{"compound": "GdNi3O6", "space_group": "P21/c", "method": "ML-DFT-r2SCAN", "static εr": 17}